ML estimates for materials that may not exist (not first-principles results)

BaAl₄Te₇ in C2 | ML-r²SCAN+rVV10 | crystal density: 4.60 g/cm^3
CuSn₂O₅ in P2₁ | ML-r²SCAN | crystal density: 6.83 g/cm^3
Sr3Ca6Y3Sn12Pd5 in Pmma | ML-r²SCAN | crystal density: 5.88 g/cm^3
ZrTi₂Rh in P4/mmm | ML-r²SCAN | crystal density: 7.01 g/cm^3